Neither calculated nor measured, every value below is a machine-learned model's estimate of what the named method would find. Some random noise has been added.

Estimated r2SCAN | RhGe on Si(001) with one C atom in place of a host Si atom at the interface (remark: an idealized interface) | segregation energy (energy change on moving the dopant from inside the semiconductor to its most stable interface site) | -0.7 eV
The estimated r2SCAN number for the energy of segregation (dopant at the optimal interface site minus dopant in the semiconductor) of an interstitial Li atom at the interface of Lu3Si5 on Ge(001) (remark: an idealized interface) is about -0.2 eV.
The estimated r2SCAN number for the segregation energy (minimum dopant energy over interface sites minus its energy within the semiconductor) of interstitial Cu at the TaCr2 (relaxed from COD 1527318)/Ge(001) interface (remark: an idealized interface) is -1.2 eV.
Entry for interstitial Mo at the interface between YTe (relaxed from COD 9008769) and SiGe(110) (remark: an idealized interface): estimated r2SCAN segregation energy per dopant atom = about -1.10 eV.
The entry for a single Sb atom replacing Si at the SiGe(001) face beneath a layer of Ni2Si (remark: an idealized interface) records the estimated r2SCAN segregation energy per dopant atom as -0.8 eV.
For an extra Cr atom between lattice sites at the Si(001) face beneath a layer of amorphous Al2O3 (remark: an idealized interface; a learned potential made the glass), the dopant segregation energy (positive if the dopant prefers the semiconductor interior to every interface site) at the estimated r2SCAN level of theory is about 0.3 eV.
Here the segregation energy (energy change on moving the dopant from inside the semiconductor to its most stable interface site) for the Ta interstitial at the interface that Si(001) forms with amorphous Y0.8Al0.2O1.5 (remark: an idealized interface; a learned potential made the glass) is given by estimated r2SCAN as -1.1 eV.
